| Compound | Functional | Remark | n at 633 nm |
|---|---|---|---|
| amorphous Si75B16Al9 oxynitride with 78% N | ML-r2SCAN with HSE06's shift | a learned potential made the glass; this method failed a lab check | 1.921 |
| amorphous SiGaOx (Si:Ga = 63:37) | ML-r2SCAN with HSE06's shift | a learned potential made the glass; this method failed a lab check | 1.571 |
| amorphous Si-B-O-N (cation ratio Si:B = 50:50, N/(N+O) = 0.12) | ML-r2SCAN with HSE06's shift | a learned potential made the glass; this method failed a lab check | 1.515 |
| amorphous ZrLaOx (Zr:La = 57:43) | ML-r2SCAN with HSE06's shift | a learned potential made the glass; this method failed a lab check | 2.121 |
| amorphous Al41Pb25Si20Zr14 oxide | ML-r2SCAN with HSE06's shift | a learned potential made the glass; this method failed a lab check | 1.889 |
| amorphous Bi-Hf-O-N (cation ratio Bi:Hf = 57:43, N/(N+O) = 0.21) | ML-r2SCAN with HSE06's shift | a learned potential made the glass; this method failed a lab check | 2.420 |
| amorphous Y45Ga42La13 oxide | ML-r2SCAN with HSE06's shift | a learned potential made the glass; this method failed a lab check | 1.959 |
| amorphous TaTiSiGaOx (Ta:Ti:Si:Ga = 71:14:8:7) | ML-r2SCAN with HSE06's shift | a learned potential made the glass; this method failed a lab check | 2.061 |